Within ML-RPBE, a (1 0 3)-oriented Zr₂GeN surface (Immm) is found to have a RPBE ΔE_ads(*H) of -0.32 eV.